Rough figures, taken from calculations and perturbed at random.

In the case of Se on As's site next to Se on As's site in zinc-blende GaAs (F-43m), the binding energy (positive if they attract) (between neutral defects) from approximate HSE06 is about -0.1 eV.
Within the approximate r2SCAN approximation, the metastable transition level above valence band (-1/-2) for the Si_Ga-V_Ga associate in ZnGaInO4 (P2/m, no. 10, ordered alloy phase) (remark: Si_Ga–v_Ga can rearrange into a lower defect) takes the value about 1.36 eV.
For the Cl_S-F_S associate in molybdenite (MoS2) (P6_3/mmc, no. 194) (remark: Cl_S–F_S(+2) has its parts in two layers), approximate r2SCAN gives the lowest energy found relative to the nearest pair (charge +2, 4.44 Å apart) as about 0.70 eV.
Modelling the C_Si-Ga_Si associate in 4H-SiC (P6_3mc, no. 186) with approximate HSE06, one finds that the binding energy (positive if they attract) (C_Si(0) + Ga_Si(-1) → C_Si–Ga_Si(-1)) is about -0.28 eV.
The approximate HSE06 metastable transition level below conduction band (0/-1) for the Si_C-N_i associate in 4H-SiC (remark: Si_C–N_i(0) is lower with its parts further apart; Si_C–N_i can rearrange into a lower defect) is 0.42 eV.
In the case of the Al_Ge-Si_Ge associate in rutile GeO2, the binding energy (positive if they attract) (between neutral defects) from approximate HSE06 is 0.18 eV.
